ML-r²SCAN+U gives a neutral Ru vacancy in RuO (P-62m) (Ru-rich) a ΔE_f of -0.01 eV. ML-r2SCAN predicts that a neutral In vacancy in In3Mo2S7 (P-6) (In-rich) has a ΔE_f of 1.49 eV. ML-r²SCAN+rVV10 predicts that a neutral Sb vacancy in Tm5Sb3 (I4/mmm) (Sb-rich) has a ΔE_f of 4.14 eV. ML-r2SCAN gives the V(O)⁰ defect in orthorhombic InCdLiO3 (Imm2) (μ_O at the O-rich limit) a ΔE_f of 3.52 eV. ML-r2SCAN predicts that the V(O)⁰ defect in monoclinic Ru4Mn2CaO11 (C2/c) (μ_O at the O-rich limit) has a ΔE_f of 3.44 eV. ML-r2SCAN predicts that the V(Ga)⁰ defect in orthorhombic GaAuSr2 (Amm2) (μ_Ga at the Ga-rich limit) has a ΔE_f of 1.00 eV. ML-r²SCAN+rVV10 predicts that a neutral Li vacancy in LiInSi2As4 (I-4) (Li-rich) has a ΔE_f of 2.27 eV. ML-r2SCAN gives the V(N)⁰ defect in hexagonal Os4Mo4Re12AlN3 (P-6m2) (μ_N at the N-rich limit) a ΔE_f of 1.60 eV. ML-r2SCAN predicts that the V(Sb)⁰ defect in orthorhombic ScSbN (Pmma) (μ_Sb at the Sb-rich limit) has a ΔE_f of 0.31 eV. ML-r2SCAN predicts that a neutral Ru vacancy in Mo4RuAg3 (P4/mmm) (Ru-rich) has a ΔE_f of 2.41 eV. ML-r2SCAN gives the V(Hf)⁰ defect in tetragonal Al5NiMnHf (I4mm) (μ_Hf at the Hf-rich limit) a ΔE_f of 2.20 eV. ML-r²SCAN+rVV10 gives the V(O)⁰ defect in orthorhombic CuRa2O3 (Immm) (μ_O at the O-rich limit) a ΔE_f of 2.41 eV. ML-r2SCAN gives the V(N)⁰ defect in hexagonal NbAlN2 (P63/mmc) (μ_N at the N-rich limit) a ΔE_f of 4.76 eV. ML-r2SCAN gives the V(Se)⁰ defect in orthorhombic Ca2GeSe4 (Pnma) (μ_Se at the Se-rich limit) a ΔE_f of 2.08 eV. ML-r2SCAN predicts that a neutral Ca vacancy in Ca21Al14PdPt14 (Cmmm) (Ca-rich) has a ΔE_f of 1.42 eV. ML-r²SCAN+rVV10 gives a neutral O vacancy in Sr2ZnO3 (Immm) (O-rich) a ΔE_f of 4.25 eV. ML-r2SCAN predicts that the V(W)⁰ defect in tetragonal W3NaSi6 (P4/mmm) (μ_W at the W-rich limit) has a ΔE_f of 2.57 eV. ML-r²SCAN+U gives a neutral Co vacancy in Co2AlS4 (Fd-3m) (Co-rich) a ΔE_f of 1.88 eV. ML-r2SCAN predicts that the v(Al)⁰ defect in rhombohedral VRuAl2O6 (R32) (μ_Al at the Al-rich limit) has a ΔE_f of 6.08 eV. ML-r²SCAN+U gives the V(O)⁰ defect in cubic HfZn2O4 (Fd-3m) (μ_O at the O-rich limit) a ΔE_f of 5.42 eV. ML-r2SCAN gives the V(O)⁰ defect in monoclinic TiPdCa2Ge2O10 (Pc) (μ_O at the O-rich limit) a ΔE_f of 1.48 eV. ML-r2SCAN predicts that the V(O)⁰ defect in cubic Al3Ga2LiO8 (P4332) (μ_O at the O-rich limit) has a ΔE_f of 5.87 eV. ML-r²SCAN+rVV10 predicts that the V(Sn)⁰ defect in orthorhombic SnTiS3 (Pnma) (μ_Sn at the Sn-rich limit) has a ΔE_f of 2.13 eV. ML-r2SCAN predicts that the V(F)⁰ defect in rhombohedral Ag6PF12 (R-3) (μ_F at the F-rich limit) has a ΔE_f of 2.36 eV.